Learned estimates of DFT results for materials that may not exist (not calculations).

compound; space group; case; functional; γ_surf [J m⁻²]
strontium neodymium gallium oxide (SrNdGaO₄); Pnma; (201) surface plane; ML-DFT-r2SCAN; 1.09
Ga₂SiS(103); I4̄2d; -; ML-DFT-r2SCAN; 0.84